{"compound": "amorphous Ti39Ta24Nb19Hf18 oxide", "method": "ML-r2SCAN", "remark": "a learned potential made the glass", "static dielectric constant ε0": 23}
{"compound": "Pd5Fe4W", "space_group": "P4/mmm", "system": "Fe–W antisite pair, charge: 0", "method": "ML-r2SCAN", "site-exchange energy for two neighboring atoms [eV]": 0.1}